2L-V3Cl8 by ML-r2SCAN+rVV10 (remark: this method failed a lab check) -> work of adhesion 0.217 J/m²
bilayer TaMoS4 by ML-r2SCAN+rVV10 (remark: this method failed a lab check) -> work of adhesion 0.376 J/m²
2L-Ta2CuS4 by ML-r2SCAN+rVV10 (remark: this method failed a lab check) -> work of adhesion 0.400 J/m²
bilayer CoCl2 by ML-r2SCAN+rVV10 (remark: this method failed a lab check) -> work of adhesion 0.207 J/m²
bilayer InGaS3 by ML-r2SCAN+rVV10 (remark: this method failed a lab check) -> work of adhesion 0.259 J/m²
2L-NbCdSe3 by ML-r2SCAN+rVV10 (remark: this method failed a lab check) -> work of adhesion 0.356 J/m²
2L-PdSeS by ML-r2SCAN+rVV10 (remark: this method failed a lab check) -> work of adhesion 0.413 J/m²
2L-CdC4N2H4Cl2 by ML-r2SCAN+rVV10 (remark: this method failed a lab check) -> work of adhesion 0.323 J/m²
2L-TlGaSe3 by ML-r2SCAN+rVV10 (remark: this method failed a lab check) -> work of adhesion 0.288 J/m²
2L-Hg3AsSe4I by ML-r2SCAN+rVV10 (remark: this method failed a lab check) -> work of adhesion 0.314 J/m²
bilayer AgBiP2Se6 by ML-r2SCAN+rVV10 (remark: this method failed a lab check) -> work of adhesion 0.262 J/m²
2L-VSnSe3 by ML-r2SCAN+rVV10 (remark: this method failed a lab check) -> work of adhesion 0.337 J/m²
bilayer Ti2S5 by ML-r2SCAN+rVV10 (remark: this method failed a lab check) -> work of adhesion 0.342 J/m²
2L-BaSb2F12 by ML-r2SCAN+rVV10 (remark: this method failed a lab check) -> work of adhesion 0.284 J/m²
BL HfNBr (SG #59) by ML-r2SCAN+rVV10 (remark: this method failed a lab check) -> work of adhesion 0.254 J/m²
2L-LuSe3 by ML-r2SCAN+rVV10 (remark: this method failed a lab check) -> work of adhesion 0.385 J/m²
2L-TaSe3 by ML-r2SCAN+rVV10 (remark: this method failed a lab check) -> work of adhesion 0.381 J/m²
2L-SrIn2O4 by ML-r2SCAN+rVV10 (remark: this method failed a lab check) -> work of adhesion 0.406 J/m²
2L-V2GaS2 by ML-r2SCAN+rVV10 (remark: this method failed a lab check) -> work of adhesion 0.404 J/m²
bilayer CoC2N2Se2 by ML-r2SCAN+rVV10 (remark: this method failed a lab check) -> work of adhesion 0.225 J/m²
2L-SrSc2O4 by ML-r2SCAN+rVV10 (remark: this method failed a lab check) -> work of adhesion 0.383 J/m²
bilayer KCSO3F3 by ML-r2SCAN+rVV10 (remark: this method failed a lab check) -> work of adhesion 0.138 J/m²
2L-TaRuBr4 by ML-r2SCAN+rVV10 (remark: this method failed a lab check) -> work of adhesion 0.237 J/m²
bilayer CoS by ML-r2SCAN+rVV10 (remark: this method failed a lab check) -> work of adhesion 0.412 J/m²
2L-CrVS4 by ML-r2SCAN+rVV10 (remark: this method failed a lab check) -> work of adhesion 0.357 J/m²
bilayer HfTiTe4 by ML-r2SCAN+rVV10 (remark: this method failed a lab check) -> work of adhesion 0.338 J/m²
bilayer AgCN2H3 by ML-r2SCAN+rVV10 (remark: this method failed a lab check) -> work of adhesion 0.357 J/m²
2L-Hg3AsSe4Cl by ML-r2SCAN+rVV10 (remark: this method failed a lab check) -> work of adhesion 0.353 J/m²
bilayer Sr2NiO2Br2 by ML-r2SCAN+rVV10 (remark: this method failed a lab check) -> work of adhesion 0.310 J/m²
2L-Ta2GeS6 by ML-r2SCAN+rVV10 (remark: this method failed a lab check) -> work of adhesion 0.316 J/m²
2L-AgAlP2Se6 by ML-r2SCAN+rVV10 (remark: this method failed a lab check) -> work of adhesion 0.257 J/m²